Predictions of a model fitted to DFT for materials that may not exist (not first-principles results).

We ran ML-HSE06 on rhombohedral NaBSe2 (#167) and found that its predicted band gap is 2.85 eV.
We ran ML-HSE06 on hexagonal Sc2Ga4O9 (#193) and found that its predicted band gap is 4.77 eV.
We ran ML-HSE06 on trigonal NaHCeBr6 (#163) and found that its predicted band gap is 2.40 eV.
We ran ML-HSE06 on Na2HgO2 (I4/mmm) and found that its predicted band gap is 2.98 eV.
We ran ML-HSE06 with spin-orbit coupling on tetragonal CsRb5Sn5Te4S4 (#127) and found that its predicted band gap is 1.33 eV.
When orthorhombic Ag3TaSe4 (#62) is calculated with ML-HSE06, the predicted band gap is 2.17 eV.
When monoclinic TlIn5Se7 (#11) is calculated with ML-HSE06, the predicted band gap is 0.74 eV.
When orthorhombic Al5Zn4P3Se7 (#74) is calculated with ML-GW (G₀W₀@r2SCAN), the predicted band gap is 2.61 eV.
We ran ML-HSE06 on cubic Ca3P2 (#206) and found that its predicted band gap is 2.38 eV.
When rhombohedral LiMo2Si2As2 (#166) is calculated with ML-HSE06+D3, the predicted band gap is 0.00 eV.
When trigonal Fe2La4O9 (#150) is calculated with ML-HSE06, the predicted band gap is 4.15 eV.
When monoclinic Mn4IrNS2 (#10) is calculated with ML-HSE06, the predicted band gap is 0.00 eV.
We ran ML-HSE06 on trigonal LaLi(SeO4)2 (#164) and found that its predicted band gap is 5.88 eV.
We ran ML-HSE06 on monoclinic K2GaAlZn4 (#4) and found that its predicted band gap is 0.00 eV.
We ran ML-HSE06 on rhombohedral AgRh3Se8 (#148) and found that its predicted band gap is 0.00 eV.
When cubic Na4TaGa2Au3S9 (#215) is calculated with ML-DD-r2SCANH with spin-orbit coupling, the predicted band gap is 2.96 eV.
When orthorhombic CsNaCaI3Br (#36) is calculated with ML-HSE06, the predicted band gap is 4.84 eV.
We ran ML-HSE06 on tetragonal Rb3MgI5 (#140) and found that its predicted band gap is 4.38 eV.
When cubic Y3Sb5O12 (#217) is calculated with ML-HSE06, the predicted band gap is 4.27 eV.
When monoclinic Mg2Pd3O8 (#12) is calculated with ML-DD-r2SCANH with spin-orbit coupling, the predicted band gap is 3.04 eV.
When monoclinic CoZn2O3(OH) (#11) is calculated with ML-HSE06, the predicted band gap is 3.33 eV.
We ran ML-HSE06 on orthorhombic Rb2Mn3S4 (#72) and found that its predicted band gap is 3.55 eV.
When orthorhombic La4BiAs3 (#47) is calculated with ML-HSE06, the predicted band gap is 0.00 eV.
We ran ML-HSE06 on monoclinic K2ZnBr4 (#4) and found that its predicted band gap is 5.05 eV.
We ran ML-HSE06 on tetragonal Ba2MgSn2O7 (#139) and found that its predicted band gap is 3.45 eV.
We ran ML-HSE06 on K10Mg4Ge4S17 (P-4b2) and found that its predicted band gap is 3.65 eV.
When Ni2InO4 (Fd-3m) is calculated with ML-HSE06, the predicted band gap is 0.00 eV.
When Ca2Mg4Si3O12 (R-3) is calculated with ML-HSE06, the predicted band gap is 6.70 eV.
We ran ML-HSE06 on orthorhombic C6H12Cl4Hg2Bi4 (#70) and found that its predicted band gap is 2.58 eV.
When Sr4Pd2HfTe8 (P21) is calculated with ML-HSE06, the predicted band gap is 0.77 eV.
We ran ML-HSE06 on RbTe2O3 (Cc) and found that its predicted band gap is 2.81 eV.
We ran ML-HSE06 on La3AsSe6 (Cmc21) and found that its predicted band gap is 2.01 eV.